crystal & space group & theory & characteristic Debye temperature Θ [K] \\
\hline
Ba2 Hf1 Mn1 O6 & Fm$\bar{3}$m, No. 225 & ML-r2SCAN & 546 \\
Mg2 Ni9 Tm1 & R$\bar{3}$m, No. 166 & ML-r2SCAN & 431 \\
CdNiSeO4 & C2/c & ML-r2SCAN & 334 \\
O10 Sr1 Ti4 & P$\bar{1}$, No. 2 & ML-r2SCAN+U & 538 \\
CaScS2 & R-3m & ML-r2SCAN & 516 \\
Ag2 Ti8 Y5 & R3c, No. 161 & ML-r2SCAN & 281 \\
Ag1 Cr1 Sc3 & Cmcm, No. 63 & ML-r2SCAN & 327 \\
MgCoSeO6 & P-31c & ML-r2SCAN+U & 643 \\